Estimated by a model fitted to DFT

crystal & symmetry & case & functional & remark & result \\
\hline
rutile TiO2 & P42/mnm & Fe on Ti's site next to interstitial Na & surrogate HSE06 hybrid DFT & shallow levels aren't counted & charge-state transition level (+1/+2) referenced to the VBM 0.59 eV \\
zinc-blende CdTe & - & V$_\text{Te}$-mediated O$_\text{Te}$ diffusion, q = +2 & estimated r2SCAN meta-GGA & - & migration barrier 1.16 eV \\